ML-r²SCAN+D3 gives melt-quenched amorphous silicon-arsenic-tellurium-selenium (20 at.% Si, 10 at.% As, 31 at.% Te and 39 at.% Se) (remark: a learned potential made the glass) an estimated electronic band gap ignoring tail states of 1.5 eV. ML-hybrid DFT (HSE06) gives melt-quenched amorphous Sr$_{21.5}$Si$_{10.5}$Al$_{10.1}$O$_{57.8}$ (remark: a learned potential made the glass) an estimated band gap E$_{g}$ including band-tail states of 5.0 eV. ML-hybrid DFT (HSE06) gives melt-quenched amorphous germanium-silicon-arsenic-tellurium (12 at.% Ge, 8 at.% Si, 18 at.% As and 62 at.% Te) (remark: a learned potential made the glass) an estimated electronic band gap ignoring tail states of 1.4 eV. ML-hybrid DFT (HSE06) gives melt-quenched amorphous Si$_{20.9}$Mg$_{18}$Sc$_{2.9}$O$_{46.6}$N$_{11.7}$ (remark: a learned potential made the glass) an estimated band gap E$_{g}$ including band-tail states of 4.5 eV. ML-DFT (r2SCAN) predicts that amorphous Si51Y40Pt9 oxynitride with 14% N (remark: a learned potential made the glass) has an estimated band gap E$_{g}$ including band-tail states of 3.4 eV. ML-r²SCAN+D3 predicts that melt-quenched amorphous arsenic-sulfur (52 at.% As and 48 at.% S) (remark: a learned potential made the glass) has an estimated electronic band gap ignoring tail states of 1.9 eV. ML-hybrid DFT (HSE06) predicts that melt-quenched amorphous Ti$_{18.6}$Si$_{17.1}$O$_{50.2}$N$_{14.1}$ (remark: a learned potential made the glass) has an estimated band gap E$_{g}$ including band-tail states of 3.1 eV. ML-r²SCAN+D3 gives melt-quenched amorphous germanium-arsenic-tellurium-selenium (16 at.% Ge, 34 at.% As, 12 at.% Te and 38 at.% Se) (remark: a learned potential made the glass) an estimated electronic band gap ignoring tail states of 1.4 eV. ML-hybrid DFT (HSE06) gives melt-quenched amorphous Si$_{27.3}$Sc$_{6.3}$Y$_{3.3}$O$_{51.1}$N$_{12}$ (remark: a learned potential made the glass) an estimated band gap E$_{g}$ including band-tail states of 4.7 eV. ML-r²SCAN+D3 gives melt-quenched amorphous germanium-selenium-sulfur (28 at.% Ge, 54 at.% Se and 18 at.% S) (remark: a learned potential made the glass) an estimated electronic band gap ignoring tail states of 1.9 eV. ML-hybrid DFT (HSE06) gives melt-quenched amorphous Al$_{13.4}$Si$_{12.3}$Y$_{8.8}$Sr$_{3.8}$O$_{61.7}$ (remark: a learned potential made the glass) an estimated band gap E$_{g}$ including band-tail states of 5.5 eV. ML-hybrid DFT (HSE06) predicts that melt-quenched amorphous Al$_{31.9}$Ta$_{8}$O$_{44.5}$N$_{15.6}$ (remark: a learned potential made the glass) has an estimated band gap E$_{g}$ including band-tail states of 3.9 eV. ML-r²SCAN+D3 gives amorphous Se14Ge17Te66S3 (remark: a learned potential made the glass) an estimated electronic band gap ignoring tail states of 1.0 eV. ML-DFT (r2SCAN) gives amorphous La46V31Si12Ti11 oxide (remark: a learned potential made the glass) an estimated band gap E$_{g}$ including band-tail states of 3.2 eV. ML-hybrid DFT (HSE06) predicts that amorphous Al70S30 oxynitride with 20% N (remark: a learned potential made the glass) has an estimated band gap E$_{g}$ including band-tail states of 4.5 eV. ML-hybrid DFT (HSE06) gives amorphous Si51Al38Sr11 oxide (remark: a learned potential made the glass) an estimated band gap E$_{g}$ including band-tail states of 5.6 eV. ML-DFT (r2SCAN) predicts that amorphous Ta54Sb46 oxynitride with 12% N (remark: a learned potential made the glass) has an estimated band gap E$_{g}$ including band-tail states of 2.8 eV. ML-DFT (r2SCAN) gives amorphous Y51Si42Ti7 oxynitride with 29% N (remark: a learned potential made the glass) an estimated band gap E$_{g}$ including band-tail states of 2.8 eV. ML-DFT (r2SCAN) gives amorphous Sc58Al32Si10 oxide (remark: a learned potential made the glass) an estimated band gap E$_{g}$ including band-tail states of 4.2 eV. ML-hybrid DFT (HSE06) predicts that melt-quenched amorphous germanium-antimony-tellurium-selenium-sulfur (9 at.% Ge, 13 at.% Sb, 14 at.% Te, 51 at.% Se and 13 at.% S) (remark: a learned potential made the glass) has an estimated electronic band gap ignoring tail states of 1.9 eV. ML-DFT (r2SCAN) gives amorphous Sb87Al13 oxide (remark: a learned potential made the glass) an estimated band gap E$_{g}$ including band-tail states of 2.4 eV. ML-DFT (r2SCAN) predicts that amorphous Sb62Ta38 oxynitride with 12% N (remark: a learned potential made the glass) has an estimated band gap E$_{g}$ including band-tail states of 2.6 eV. ML-hybrid DFT (HSE06) gives amorphous Sr50Si35Al15 oxide (remark: a learned potential made the glass) an estimated band gap E$_{g}$ including band-tail states of 5.1 eV. ML-hybrid DFT (HSE06) gives amorphous La65Si20Ta15 oxynitride with 39% N (remark: a learned potential made the glass) an estimated band gap E$_{g}$ including band-tail states of 3.7 eV. ML-hybrid DFT (HSE06) gives melt-quenched amorphous germanium-antimony-sulfur (13 at.% Ge, 20 at.% Sb and 67 at.% S) (remark: a learned potential made the glass) an estimated electronic band gap ignoring tail states of 2.6 eV. ML-hybrid DFT (HSE06) predicts that amorphous Ta42Sr30Si28 oxide (remark: a learned potential made the glass) has an estimated band gap E$_{g}$ including band-tail states of 5.0 eV. ML-DFT (r2SCAN) predicts that melt-quenched amorphous Al$_{26}$Si$_{9}$Ti$_{2.6}$O$_{62.3}$ (remark: a learned potential made the glass) has an estimated band gap E$_{g}$ including band-tail states of 3.2 eV. ML-DFT (r2SCAN) predicts that melt-quenched amorphous Si$_{35.4}$Mg$_{1.1}$O$_{47}$N$_{16.5}$ (remark: a learned potential made the glass) has an estimated band gap E$_{g}$ including band-tail states of 3.8 eV. ML-r²SCAN+D3 gives melt-quenched amorphous arsenic-tellurium (83 at.% As and 17 at.% Te) (remark: a learned potential made the glass) an estimated electronic band gap ignoring tail states of 1.2 eV. ML-r²SCAN+D3 predicts that melt-quenched amorphous indium-antimony-tellurium-selenium (9 at.% In, 10 at.% Sb, 11 at.% Te and 70 at.% Se) (remark: a learned potential made the glass) has an estimated electronic band gap ignoring tail states of 1.1 eV. ML-DFT (r2SCAN) predicts that amorphous As88Mg9Sc3 oxynitride with 38% N (remark: a learned potential made the glass) has an estimated band gap E$_{g}$ including band-tail states of 2.4 eV. ML-DFT (r2SCAN) gives amorphous Si68Mg23Sc9 oxynitride with 14% N (remark: a learned potential made the glass) an estimated band gap E$_{g}$ including band-tail states of 3.6 eV.